Machine-learning estimates, not calculations

| Crystal | Symmetry | System | Functional | Result |
|---|---|---|---|---|
| θ-Al2O3 | - | nearest-neighbor pair of an extra, interstitial Be atom and Sr substituting for Al | surrogate HSE06 | complex binding energy for total charge +1 1.54 eV |
| polar orthorhombic HfO2 | - | nearest-neighbour configuration of an extra O atom between lattice sites and Be substituting for Hf | estimated HSE06 | energy gain upon Be_Hf(-2) + O_i(0) → Be_Hf–O_i(-2) 0.95 eV |
| wurtzite GaN | P63mc | 1NN complex of a single Ca atom replacing Ga with the Br_N substitutional defect | ML-predicted HSE06 | complex binding energy with E_F at the conduction band's bottom 0.66 eV |
| 4H-SiC | - | Sb at a C site next to a missing Si atom | surrogate HSE06 | pair binding energy at total charge +2 4.24 eV |
| cubic BN | - | 1NN complex of C at a site normally held by B with a single Si atom replacing B | ML-predicted HSE06 | binding energy (positive if they attract) (C_B(-1) + Si_B(+1) → C_B–Si_B(0)) 1.43 eV |
| m-ZrO2 | - | single K interstitial directly beside a single C atom replacing Zr | ML-estimated HSE06 | neutral-state association energy 2.22 eV |
| β-Ga2O3 | - | first-neighbour pair formed by interstitial Ga and substitutional B on the Ga site | ML-estimated HSE06 | charge-conserving binding energy for B_Ga(0) + Ga_i(+3) → B_Ga–Ga_i(+3) 1.6 eV |
| α-quartz SiO2 | - | F on the O sublattice next to Lu on the Si sublattice | ML-HSE06 | fixed-charge binding energy for F_O(+1) + Lu_Si(-1) → F_O–Lu_Si(0) 2.69 eV |
| anatase TiO2 | - | nearest-neighbor pair of Re replacing a Ti atom and Hf on the Ti site | ML-HSE06 | binding energy in the neutral charge state 0.01 eV |